Machine-learning estimates, not calculations

monoclinic HfO2 (P2_1/c, #14), oxygen–potassium defect pair (O_i–K_Hf) by ML-estimated HSE06 => binding energy (positive if they attract) (between neutral defects) 1.72 eV
zinc-blende SiGe (F-43m, #216), niobium–boron defect pair (NbGe–BGe), an ordered alloy by estimated HSE06 => binding energy (positive if they attract) (B_Ge(-1) + Nb_Ge(0) → B_Ge–Nb_Ge(-1)) 0.12 eV
HfZrO4 (Pc), Ag on Hf's site next to Si on Zr's site, an ordered alloy by ML-predicted HSE06 => binding energy (positive if they attract) (between neutral defects) 1.18 eV
tetragonal GeO2, chlorine–barium defect pair (Cl_i–Ba_Ge) by estimated HSE06 => binding energy (positive if they attract) (Ba_Ge(-1) + Cl_i(+1) → Ba_Ge–Cl_i(0)) 1.49 eV
wurtzite GaN (P6_3mc, #186), lithium–copper defect pair (Li_i–Cu_Ga) by estimated HSE06 => binding energy (positive if they attract) (Fermi level at the valence band's top) 0.35 eV
β-Ga2O3, lanthanum–germanium defect pair (LaGa–GeGa) by ML-HSE06 => binding energy (positive if they attract) (Ge_Ga(+1) + La_Ga(0) → Ge_Ga–La_Ga(+1)) 0.09 eV
zinc-blende GaAs, selenium–niobium defect pair (SeAs–NbGa) by ML-estimated HSE06 => binding energy (positive if they attract) (Nb_Ga(0) + Se_As(+1) → Nb_Ga–Se_As(+1)) 0.34 eV
monoclinic ZrO2 (P21/c), O on Zr's site next to interstitial H by ML-HSE06 => binding energy (positive if they attract) (O_Zr(-2) + H_i(-1) → O_Zr–H_i(-3)) 1.96 eV